formula & method & remark & ε_s \\
\hline
melt-quenched amorphous Nb2O5-Ta2O5-SrO (42.1 mol% Ta2O5 and 13.1 mol% SrO, balance Nb2O5) & ML-r²SCAN & a learned potential made the glass & 20.7 \\
melt-quenched amorphous Nb2O5/Ta2O5-doped TiO2 (8.5 mol% Nb2O5 and 4.5 mol% Ta2O5) & ML-r²SCAN & a learned potential made the glass & 30.0 \\
non-crystalline Hf0.68Al0.13La0.11Zr0.08OxNy (N/(N+O) = 0.18) & ML-r²SCAN & a learned potential made the glass & 20.8 \\
melt-quenched amorphous P77C18H5 (mass density 2.420 g cm⁻³) & ML-r²SCAN & a learned potential made the glass & 17.0 \\
amorphous Ge70K18Lu12 oxide & ML-r²SCAN & a learned potential made the glass & 8.0 \\
melt-quenched amorphous Y2O3-ZrO2-Ta2O5 (29.5 mol% Y2O3 and 22 mol% Ta2O5, balance ZrO2) & ML-r²SCAN & a learned potential made the glass & 21.0 \\
melt-quenched amorphous Zr0.37La0.36Hf0.27O0.73N0.73 & ML-r²SCAN & a learned potential made the glass & 26.7 \\
melt-quenched amorphous Ti0.91Ge0.08Si0.01O2 & ML-r²SCAN & a learned potential made the glass & 27.8 \\
melt-quenched amorphous Se34Te27Ti21Sb18 & ML-r²SCAN & a learned potential made the glass & 29.3 \\
melt-quenched amorphous SiO2-P2O5-ZrO2-B2O3 (18.7 mol% ZrO2, 12.3 mol% P2O5 and 4.7 mol% B2O3, balance SiO2) & ML-r²SCAN & a learned potential made the glass & 5.32 \\
melt-quenched amorphous Y2O3/La2O3-doped SiO2 (11.7 mol% Y2O3 and 5.3 mol% La2O3) & ML-r²SCAN & a learned potential made the glass & 7.9 \\
melt-quenched amorphous Hf0.57P0.43O1.78N0.29 & ML-r²SCAN & a learned potential made the glass & 11.5 \\
amorphous La58Mo42 oxide & ML-r²SCAN & a learned potential made the glass & 18.7 \\
melt-quenched amorphous In0.6Sc0.26Al0.09Ga0.05O1.5 & ML-r²SCAN & a learned potential made the glass & 16.2 \\
amorphous Si50B25Mo25 oxide & ML-r²SCAN & a learned potential made the glass & 5.16 \\
amorphous In67Sn24Ge9 oxide & ML-r²SCAN & a learned potential made the glass & 15.3 \\
melt-quenched amorphous Si0.43H0.57 (mass density 1.818 g cm⁻³) & ML-r²SCAN & a learned potential made the glass & 7.9 \\
amorphous Sc76Y14Ti10 oxide & ML-r²SCAN & a learned potential made the glass & 20.9 \\
melt-quenched amorphous Te58Pb33Se9 & ML-r²SCAN & a learned potential made the glass & 35.9 \\
melt-quenched amorphous Se62Sb22Ge16 & ML-r²SCAN & a learned potential made the glass & 15.2 \\
melt-quenched amorphous Te44Se33Ge23 & ML-r²SCAN & a learned potential made the glass & 15.8 \\
amorphous Ge58In21Ga15W6 oxide & ML-r²SCAN & a learned potential made the glass & 9.4 \\
melt-quenched amorphous Te52Ge43As5 & ML-r²SCAN & a learned potential made the glass & 28.8 \\
melt-quenched amorphous Zr0.73Al0.2Mg0.07O1.11N0.48 & ML-r²SCAN & a learned potential made the glass & 23.2 \\
melt-quenched amorphous Se64Sb20Ge16 & ML-r²SCAN & a learned potential made the glass & 14.2 \\
melt-quenched amorphous Bi2O3-SiO2 (41.8 mol% Bi2O3, balance SiO2) & ML-r²SCAN & a learned potential made the glass & 16.4 \\
melt-quenched amorphous La2O3-Al2O3-ZrO2 (16.5 mol% ZrO2 and 12.8 mol% Al2O3, balance La2O3) & ML-r²SCAN & a learned potential made the glass & 24.4 \\
melt-quenched amorphous ZnO-Ga2O3-SnO2 (25.8 mol% Ga2O3 and 11.3 mol% SnO2, balance ZnO) & ML-r²SCAN & a learned potential made the glass & 12.6 \\
melt-quenched amorphous La2O3-HfO2-ZrO2 (36.1 mol% La2O3 and 16.3 mol% ZrO2, balance HfO2) & ML-r²SCAN & a learned potential made the glass & 23.2 \\
amorphous In51Ni34Si15 oxide & ML-r²SCAN & a learned potential made the glass & 13.2 \\
melt-quenched amorphous S64As25Te11 & ML-r²SCAN & a learned potential made the glass & 9.8 \\
melt-quenched amorphous Al2O3-SiO2-Ta2O5-B2O3 (31.9 mol% SiO2, 14.3 mol% Ta2O5 and 8.4 mol% B2O3, balance Al2O3) & ML-r²SCAN & a learned potential made the glass & 7.9 \\